Estimates, from a fitted model

# ML-estimated band gap [electron volts]; ML-estimated room-temperature thermal conductivity [W/(cm K)]; ML-estimated incompressibility [GPa]; ML-estimated Debye temperature [K]
ZrCd0.068Fe0.102Se2 = 0.77 0.022 44.8 221
Sr3Nb2ZnO9 = 3.83 0.021 146 401
K₂ZnGe₂Se₆ = 2.17 0.008 20.3 180
CsMg₄V₃O₁₂ (cesium magnesium vanadium oxide) = 3.26 0.031 76 495
Sb5ClS0.12O6.88 = 2.99 0.013 30.5 238
PtIn₅Te₈ (platinum indium telluride) = 0.73 0.010 30.4 167
Ag₂MgSiS₄ = 3.27 0.0052 62 257
Ba2In1.2Al0.8Se5 = 2.45 0.0060 38.4 198
CsIn₀.₃W₁.₇O₆ (cesium indium tungsten oxide) = 3.50 0.015 61 268
CsLu3F10 = 10.01 0.020 66 296
GaAgPbSe₃ (gallium silver lead selenide) = 1.43 0.0040 34.5 161
Bi₂SBr₂O₁₁ = 3.92 0.010 42.0 238
LiInNb₄O₁₂ = 3.60 0.022 142 468
AgSmO₂ (silver samarium oxide) = 3.45 0.048 106 258
Sb₄Ru₂O₁₃ = 1.32 0.13 190 502
InSb₀.₅₅P₀.₄₅ = 0.50 0.060 57 235